Task: estimate the ML-r2SCAN+rVV10 result for a CaO<sub>2</sub>H<sub>2</sub> (0001)/PtS (110) junction (remark: this method failed a lab check).
Answer: work of separation 0.6 J/m²

Q: What does ML-r2SCAN+rVV10 give for P63/mmc Zr(0001) on P-1 HfZrO4(101) [baddeleyite (-101)] (remark: this method failed a lab check)?
A: The work of separation is 2.3 J/m².

Q: What does ML-r2SCAN+rVV10 give for a ZnP<sub>2</sub> (001)/Ge (100) junction (remark: this method failed a lab check)?
A: The work of separation is 1.0 J/m².

Q: What does ML-r2SCAN+rVV10 give for a PbTe (100)/AlInP<sub>2</sub> (001) [zincblende (100)] junction (remark: this method failed a lab check)?
A: The work of separation is 0.6 J/m².